* interface of β-AlGa0.75In0.25O3 with β-AlGaO3 on a (001) β-Al0.25Ga1.75O3 substrate: an ML model of a dielectric-dependent hybrid with spin–orbit coupling (remark: this method failed a lab check) valence band discontinuity ΔE_v (positive if higher in β-AlIn0.25Ga0.75O3) -0.01 eV
* interface of Pb0.5Sr0.5ZrO3 with YScO3 on a (001) KTaO3 substrate: an ML model of a dielectric-dependent hybrid with spin–orbit coupling (remark: this method failed a lab check) valence band discontinuity ΔE_v (positive if higher in Sr0.5Pb0.5ZrO3) 0.81 eV
* interface of β-Ga1.5In0.5O3 with β-AlGa0.5In0.5O3 on a (001) β-Ga2O3 substrate: an ML model of a dielectric-dependent hybrid with spin–orbit coupling (remark: this method failed a lab check) valence band discontinuity ΔE_v (positive if higher in β-In0.5Ga1.5O3) 0.11 eV
* interface of β-Ga2O3 with β-Ga0.75Al1.25O3 on a (−201) β-Al1.5In0.25Ga0.25O3 substrate: an ML model of a dielectric-dependent hybrid with spin–orbit coupling (remark: this method failed a lab check) valence band discontinuity ΔE_v (positive if higher in β-Ga2O3) 0.30 eV
* β-AlIn0.25Ga0.75O3/β-Al1.5Ga0.5O3 on β-Al0.75Ga1.25O3(001): an ML model of a dielectric-dependent hybrid with spin–orbit coupling (remark: this method failed a lab check) valence band discontinuity ΔE_v (positive if higher in β-AlIn0.25Ga0.75O3) 0.21 eV
* interface of PbSnO3 with Ca0.5Ba0.5TiO3 on a (001) SrTiO3 substrate: an ML model of a dielectric-dependent hybrid with spin–orbit coupling (remark: this method failed a lab check) valence band discontinuity ΔE_v (positive if higher in PbSnO3) 0.39 eV
* interface of LaAlO3 with PbSnO3 on a (001) NaTa0.5Sb0.5O3 substrate: an ML model of a dielectric-dependent hybrid with spin–orbit coupling (remark: this method failed a lab check) valence band discontinuity ΔE_v (positive if higher in LaAlO3) -0.64 eV
* β-Al1.25Ga0.75O3/β-Al0.25In0.5Ga1.25O3 on β-Al1.5In0.5O3(−201): an ML model of a dielectric-dependent hybrid with spin–orbit coupling (remark: this method failed a lab check) valence band discontinuity ΔE_v (positive if higher in β-Al1.25Ga0.75O3) -0.63 eV
* interface of β-Ga2O3 with β-Al1.25In0.5Ga0.25O3 on a (010) β-In0.25Ga1.75O3 substrate: an ML model of a dielectric-dependent hybrid with spin–orbit coupling (remark: this method failed a lab check) valence band discontinuity ΔE_v (positive if higher in β-Ga2O3) 0.18 eV
* interface of Ba0.5Ca0.5Hf0.25Sn0.75O3 with KTaO3 on a (001) PrScO3 substrate: an ML model of a dielectric-dependent hybrid with spin–orbit coupling (remark: this method failed a lab check) valence band discontinuity ΔE_v (positive if higher in Ba0.5Ca0.5Hf0.25Sn0.75O3) -0.48 eV
* interface of Sr0.5Pb0.5Zr0.25Ti0.75O3 with Pb0.5Sr0.5TiO3 on a (001) PbHfO3 substrate: an ML model of a dielectric-dependent hybrid with spin–orbit coupling (remark: this method failed a lab check) valence band discontinuity ΔE_v (positive if higher in Sr0.5Pb0.5Zr0.25Ti0.75O3) -0.05 eV
* interface of Sr0.5Pb0.5Zr0.75Ti0.25O3 with Ba0.5Pb0.5Hf0.75Ti0.25O3 on a (001) La0.5Bi0.5Al0.25In0.75O3 substrate: an ML model of a dielectric-dependent hybrid with spin–orbit coupling (remark: this method failed a lab check) valence band discontinuity ΔE_v (positive if higher in Sr0.5Pb0.5Zr0.75Ti0.25O3) 0.34 eV
* interface of RbSbO3 with AgNbO3 on a (001) LaAl0.5Ga0.5O3 substrate: an ML model of a dielectric-dependent hybrid with spin–orbit coupling (remark: this method failed a lab check) valence band discontinuity ΔE_v (positive if higher in RbSbO3) -1.36 eV
* interface of Sr0.5Pb0.5Zr0.75Sn0.25O3 with Na0.5K0.5NbO3 on a (001) PbSnO3 substrate: an ML model of a dielectric-dependent hybrid with spin–orbit coupling (remark: this method failed a lab check) valence band discontinuity ΔE_v (positive if higher in Sr0.5Pb0.5Zr0.75Sn0.25O3) 0.53 eV
* β-Al0.5In0.25Ga1.25O3/β-AlGaO3 on β-Al0.5In0.25Ga1.25O3(−201): an ML model of a dielectric-dependent hybrid with spin–orbit coupling (remark: this method failed a lab check) valence band discontinuity ΔE_v (positive if higher in β-Al0.5In0.25Ga1.25O3) 0.31 eV
* LaSc0.5In0.5O3/KTaO3 on LaSc0.5Lu0.5O3(001): an ML model of a dielectric-dependent hybrid with spin–orbit coupling (remark: this method failed a lab check) valence band discontinuity ΔE_v (positive if higher in LaSc0.5In0.5O3) -0.13 eV